ML estimates (not simulated directly):

With ML-r2SCAN+rVV10, we obtain for Ta(111)/ML Bi2Se3 an unrelaxed interfacial cleavage energy of 5.85 J/m².

Calculations on triclinic AuCl6I12Sb (P-1) with ML-HSE06 yield an estimated band-gap energy of 1.32 eV.

Calculations on monoclinic AuCu4Zn3 (C2/m) with ML-r2SCAN yield a shear elastic modulus of 38.5 GPa.

Calculations on the junction between InxAl1−xSb (x = 0.9375) and AlxGa1−xSb (x = 0.9375), (001) orientation, at the in-plane lattice constant of In0.75Ga0.25Sb with ML-HSE06 + SOC (remark: this method failed a lab check) yield a band offset VBM(In0.9375Al0.0625Sb) − VBM(Al0.9375Ga0.0625Sb) of 0.27 eV.

Calculations on the junction between β-(AlxGa1−x)2O3 (x = 0.375) and β-Al1.25In0.25Ga0.5O3, (−201) orientation, at the in-plane lattice constant of β-AlIn0.25Ga0.75O3 with an ML model of a dielectric-dependent hybrid + SOC (remark: this method failed a lab check) yield a band offset CBM(β-Al1.25In0.25Ga0.5O3) − CBM(β-Al0.75Ga1.25O3) of 0.20 eV.

With ML-HSE06 + SOC, we obtain for InAs/MgSe0.4375Te0.5625 on InP(001) (remark: this method failed a lab check) a band offset VBM(InAs) − VBM(MgSe0.4375Te0.5625) of 0.87 eV.

With ML-r2SCAN+U, we obtain for the orthorhombic As2CuFeS6(001) surface (Pnma) an ionisation energy of 5.67 eV.

With ML-r2SCAN, we obtain for amorphous Al2O3 with a crystalline Y3HfN4 overlayer (remark: a learned potential made the glass) a work of separation with slabs frozen at the interface geometry of 2.05 J/m².

Calculations on the cubic PrPt3S4(211) surface (Pm-3n) with ML-BEEF-vdW, on RPBE's structures yield an E_ads of CO (BEEF-vdW) of -1.25 eV.

With ML-r2SCAN, we obtain for orthorhombic GaInN4Zn3 (Pbca) an estimated band-gap energy of 0.27 eV.

With ML-r2SCAN, we obtain for amorphous HfO2 with a Ti3Y overlayer (remark: a learned potential made the glass; this method failed a lab check) a gate electrode EWF of 3.35 eV.

Calculations on orthorhombic Ag2AsBaS4 (I222) with ML-r2SCAN+rVV10 yield an estimated band-gap energy of 0.00 eV.

Calculations on MnTc2S6 (C2/m) with ML-r2SCAN+rVV10 yield an incompressibility of 49.1 GPa.

With ML-r2SCAN+rVV10 with HSE06 band edges, we obtain for the ilmenite-structured MgTiO3(0001)/TiAl(101) interface a ΦBn of 0.56 eV.

With ML-HSE06, we obtain for the tetragonal AgBaF4(301) surface (I4/mcm) (from the bulk band edges) an ionisation energy of 7.84 eV.

Calculations on tetragonal Ag3Hf (I4/mmm) with ML-r2SCAN yield a shear elastic modulus of 38.9 GPa.